Output of a DFT surrogate for known or invented materials.

Task: estimate the ML-DFT-r2SCAN result for a monoclinic Ni$_{2}$Mg$_{5}$Sc$_{4}$(100) slab [P2/m].
Answer: E$_{surf}$ 0.95 J/m^2

Q: What does ML-r2SCAN+rVV10 give for melt-quenched amorphous SiO$_{2}$-P$_{2}$O$_{5}$-B$_{2}$O$_{3}$ (15.2 mol% P$_{2}$O$_{5}$ and 11.4 mol% B$_{2}$O$_{3}$, balance SiO$_{2}$) (remark: a learned potential made the glass)?
A: The mass density is 2.24 g/cm3.

Q: What does an ML model of the study of a defect (r2SCAN, against HSE06's band edges) give for the Cd$_{\mathrm{Ag}}$ defect in rhombohedral AgNaF$_{2}$ [R-3m] (remark: further charges may be stable)?
A: The E$_{form}$ (mid-gap Fermi level, growth conditions favoring the defect) is 0.82 eV.

Q: What does ML-r2SCAN+rVV10 give for the (10-14) surface of SrSc2Ge2 [R-3m]?
A: The E$_{surf}$ is 0.96 J/m^2.

Task: estimate the ML-DFT-r2SCAN result for ScCo2Al [Fm-3m] (remark: without LO-TO splitting).
Answer: ω$_{max}$(Γ) 343 cm-1

Task: estimate the ML-r2SCAN+U result for tetragonal MnKRb$_{2}$F$_{6}$ [I4/mmm].
Answer: valence-band hole effective mass 6.2 m_e

Q: What does an ML model of the study of adsorption in HSE06 (starting from r2SCAN's structures) give for an orthorhombic KH$_{3}$S(110) slab [Pmc2$_{1}$]?
A: The energy of adsorption of CO from the Heyd–Scuseria–Ernzerhof (HSE06) functional is 0.01 eV.

Task: estimate the ML-DFT-HSE06 result for K6Ba2U3GeTe12 [Pnma].
Answer: predicted band-gap energy 1.03 eV

Q: What does ML-r2SCANh give for BeZnSi2P4 [I-42m]?
A: The clamped-ion dielectric permittivity ε(∞) is 8.7.

Q: What does ML-r2SCAN+rVV10 give for orthorhombic BaTiO$_{3}$(010) on rhombohedral MgB$_{9}$N(10-11) (remark: this method failed a lab check)?
A: The W$_{sep}$ is 2.21 J/m^2.

Task: estimate the ML-DFT-r2SCAN result for amorphous Si44Ti31Nb25 oxide (remark: a learned potential made the glass).
Answer: DC dielectric constant 10.8

Task: estimate the ML-r2SCAN+rVV10 result for orthorhombic Zn$_{2}$H$_{19}$C$_{12}$N$_{3}$O$_{9}$ [Pna2$_{1}$].
Answer: valence-band hole effective mass 7.4 m_e